Machine-learning estimates, not calculations

With ML-r2SCAN+rVV10, we obtain for NbAs (001) on top of MgSc2S4 (100) (remark: this method failed a lab check: work of separation) an interface separation energy of 1.99 J m⁻². Calculations on CoSi2 (111) on top of BaSnF6 (01-12) with ML-r2SCAN+rVV10 (remark: this method failed a lab check: work of separation) yield an interface separation energy of 0.57 J m⁻². With ML-r2SCAN+rVV10, we obtain for P42/nmc ZrO2(100) on Pnnm CaCl2(110) an interface separation energy of 0.7 J m⁻². Calculations on MgAu (100) on top of BaAg2 (011) with ML-r2SCAN+rVV10 yield an interface separation energy of 1.58 J m⁻². With ML-r2SCAN+rVV10, we obtain for Cu (111) on top of AgInS2 (101) (remark: this method failed a lab check: work of separation) an interface separation energy of 1.46 J m⁻². Calculations on P6/mmm YB2(10-11) on R-3m BaGeF6(10-10) with ML-r2SCAN+rVV10 (remark: this method failed a lab check: work of separation) yield an interface separation energy of 0.89 J m⁻². Calculations on BaBr2 (001) on top of Bi2Te2S (0001) with ML-r2SCAN+rVV10 yield an interface separation energy of 0.25 J m⁻². With ML-r2SCAN+rVV10, we obtain for TiSi2 (010) (Cmcm) on top of Zr2Se (010) an interface separation energy of 3.18 J m⁻². Calculations on P21/c SrBiO3(011) on P-3m1 TiS2(0001) with ML-r2SCAN+rVV10 yield an interface separation energy of 0.5 J m⁻². Calculations on ZrIr3 (111) on top of NiGe (011) with ML-r2SCAN+rVV10 yield an interface separation energy of 3.3 J m⁻². Calculations on Pm-3m NdZn(110) on P6/mmm YSi2(11-20) with ML-r2SCAN+rVV10 yield an interface separation energy of 1.93 J m⁻². Calculations on Fm-3m Pt(110) on Pmn21 Cu3AsS4(010) with ML-r2SCAN+rVV10 (remark: this method failed a lab check: work of separation) yield an interface separation energy of 2.18 J m⁻².